Estimated by a model fitted to DFT

We ran ML-r2SCAN on interstitial Si atoms, q = 0 in Ge [Fd-3m] (diamond-cubic) and found that its energy barrier for diffusion (excluding formation) is 0.64 eV.